Throughout this document, values are a machine-learned model's estimates of what the named functional would produce, not calculations or measurements. Some random noise has been added.

Evaluating the binding energy (neutral pair relative to its separate neutral parts, positive if bound) for a pair of adjacent defects in rhombohedral LaAlO3 comprising the C-on-O substitution and O at an interstitial site with ML-HSE06 gives 2.9 eV.
With ML-HSE06, the neutral-pair binding energy (positive when the pair is more stable than its separate neutral parts) for the Fe-on-Ge substitution and the Zn_i defect in adjacent positions in the germanium lattice is 1.87 eV.
The ML-HSE06 functional places the total binding energy for a vacancy decorated with four Ga on adjacent substitutional sites in silicon (remark: all defects neutral) at about 5.55 eV.
The predicted pairing energy (isolated neutral defects minus neutral pair, positive if bound) for a vacancy left by a missing Te atom paired with interstitial Cr at nearest-neighbour distance in zinc-blende ZnTe, using ML-HSE06, is 1.4 eV.
This section concerns Ru at a site normally held by Ge in the first coordination shell of one Fe atom in an interstitial position in Ge (Fd-3m) (remark: all defects neutral), whose pairwise binding energy in ML-HSE06 is 1.46 eV.
The binding energy (cost of moving the two defects far apart, all species neutral) obtained with ML-HSE06 for the Fe_i defect and a single Nb atom replacing Ge side by side in germanium is about 1.8 eV.
Estimated neutral binding energy (referenced to the two isolated neutral defects, positive if pairing is favoured) for substitutional N on the S site and interstitial Al in adjacent positions in the ZnS (F-43m) lattice (ML-HSE06): 4.93 eV.
[ML-r2SCAN] The relaxed separation work for baddeleyite-type HfO2(111) covered first with 3.1 Cr atoms per square nanometre and then with Pd(111) (remark: not checked against measurements) is 0.9 J/m2.
The segregation energy (negative when the best interface site is more stable than a site inside the semiconductor) that ML-r2SCAN assigns to a single Sc interstitial at the Ge(001) face beneath a layer of amorphous Al0.8Y0.2O1.5 (remark: an idealized interface; a learned potential made the glass) is -4.1 eV.
For the Nb interstitial at the interface of Ta (bcc) on Si(110) (remark: an idealized interface), the dopant segregation energy expected from ML-r2SCAN is about -2.7 eV.
Turning to TiN(001) on V2C(110) (ζ-Fe2N structure) with B at 2.7 atoms per nm² trapped beneath the film (remark: this method has passed no lab check, and failed one on pairs that react), the ML-r2SCAN+rVV10 interfacial work of separation amounts to about 3.16 J/m2.
Using ML-r2SCAN, we find that the bulk-to-interface segregation energy for the Fe interstitial at the interface of amorphous HfSiO4 on Si(001) (remark: an idealized interface; a learned potential made the glass) is about 0.0 eV.
Question: For a film of Ni(111) on ZrSiO4(101) (zircon structure) with F at a dose of 3.4e14 cm^-2 at the interface (remark: not checked against measurements), what is the relaxed separation energy per unit area in ML-r2SCAN? Answer: 0.8 J/m².
Method: ML-r2SCAN; property: relaxed work of separation (cost per unit area of detaching the film, with the impurity on the more favourable face); structure: Co(0001) bonded to tetragonal zirconia-type HfO2(001) with 3.9 atoms of F per square nanometre in between (remark: not checked against measurements); value: about 1.59 J/m2.
Within the ML-r2SCAN approximation, the work of separation for K(110) on molybdenum disilicide-type WSi2(001) with Si impurities at 4.1e14 cm⁻² between them (remark: not checked against measurements) takes the value about 1.0 J/m².
ML-r2SCAN | a single Al atom replacing Ge at the CaSi/Ge(110) interface (remark: an idealized interface) | segregation energy (best interface site versus semiconductor bulk, negative values favour pile-up) | 0.1 eV
In this work, the pair binding energy (energy of the isolated neutral defects minus that of the neutral pair) for one Li atom in an interstitial position taken up by the O vacancy in bixbyite Y2O3 at the ML-HSE06 level is 1.3 eV.
ML-r2SCAN relaxed separation work for W(110) on Sc2O3(110) (bixbyite structure) with 2/3 ML of Cr between them (remark: not checked against measurements): 2.04 J/m².
